Predictions of a model fitted to DFT for materials that may not exist (not simulated directly)

| Formula | Theory | Hole barrier from the film into the substrate [eV] |
|---|---|---|
| Cc Cu2GeS3(010)/F-43m InAs(110) | ML-r2SCAN+rVV10 with HSE06 band edges | 0.05 |
| C2/c LiTa3O8(110)/Pnma YF3(101) | ML-r2SCAN+rVV10 with HSE06 band edges | 2.26 |
| P42/nmc HfO2(101) on P63/mmc TlInS2(0001) | ML-r2SCAN+rVV10 with HSE06 band edges | -3.74 |
| Pn-3m SiC2N4(110) on Pnma SrZrO3(001), fit 3 | ML-r2SCAN+rVV10 with HSE06 band edges | 0.40 |
| Fm-3m K2PdCl6(100)/P3221 SiO2(10-10) | ML-r2SCAN+rVV10 with HSE06 band edges | 1.69 |
| R-3c Al2O3(01-12)/Pm-3m SrTiO3(100) | ML-r2SCAN+rVV10 with HSE06 band edges | -0.58 |
| R-3m Ba2PCl(10-14)/P-3m1 BaMg2Sb2(0001) | ML-r2SCAN+rVV10 with HSE06 band edges | -0.57 |
| I4/mmm Ba3In2O6(001) on C2/m Al2O3(100) | ML-r2SCAN+rVV10 with HSE06 band edges | 0.71 |